Approximate values from a learned model for real and hypothetical materials

| crystal | symmetry | functional | valence-band spin splitting [meV] |
|---|---|---|---|
| Zn3DyCaPoBr9 | #186 | ML-r²SCAN with spin–orbit coupling | 0.74 |
| Li3Zn(CO3)(PO4) | P21 | ML-r²SCAN with spin–orbit coupling | 0.08 |
| ZnY2S4 | #166 | ML-r²SCAN with spin–orbit coupling | 0.00 |
| C4H10Rb2O12P4Zn2 | #2 | ML-r²SCAN with spin–orbit coupling | 0.00 |
| ordered Cs0.25K0.75NpV2O8 | #2 | ML-r²SCAN with spin–orbit coupling | 0.00 |
| AmNa2TeO6 | #148 | ML-r²SCAN with spin–orbit coupling | 0.00 |
| KAlO2 (potassium aluminate) | #15 | ML-r²SCAN with spin–orbit coupling | 0.00 |
| Sr3AsN | #221 | ML-r²SCAN with spin–orbit coupling | 0.00 |
| ScInO3 | Pnma | ML-r²SCAN with spin–orbit coupling | 0.00 |
| H15Au2C15I4N3O8 | P-1 | ML-r²SCAN with spin–orbit coupling | 0.00 |
| Mg4NaAs3 | #123 | ML-r²SCAN with spin–orbit coupling | 0.00 |
| InMgAgSe3 | #19 | ML-r²SCAN with spin–orbit coupling | 0.84 |
| Li2ZrCl6 | P-31m | ML-r²SCAN with spin–orbit coupling | 0.00 |
| AgPTeO6 | #146 | ML-r²SCAN with spin–orbit coupling | 13.66 |
| Rb5P2O10Br | #12 | ML-r²SCAN with spin–orbit coupling | 0.00 |
| BiAc3N2 | #63 | ML-r²SCAN with spin–orbit coupling | 0.00 |